Si$_{1-x}$Ge$_{x}$ (x = 0.84375)/Si$_{1-x}$Ge$_{x}$ (x = 0.5625) heterostructure, pseudomorphic on Si$_{0.75}$Ge$_{0.25}$(001) by ML-HSE06 + SOC (remark: this method failed a lab check) → valence band offset of Si$_{0.15625}$Ge$_{0.84375}$ with respect to Si$_{0.4375}$Ge$_{0.5625}$ 0.3 eV
tetragonal SrCd$_{2}$O$_{2}$ (space group I4$_{1}$/amd), interstitial H by ML-DD-RSH-CAM (remark: further charges may be stable) → (0/-) charge transition level above the VBM 2.4 eV
orthorhombic In$_{3}$C$_{2}$ (space group Pmmm) by ML-r2SCAN → ΔE$_{f}$ 0.1 eV atom⁻¹
MoP(10$\bar{1}$1) [P$\bar{6}$m2]/MgSe(100) [Fm$\bar{3}$m] by ML-r2SCAN+rVV10 (remark: this method failed a lab check) → work per unit area to separate the interface into two free surfaces 1.3 J m-2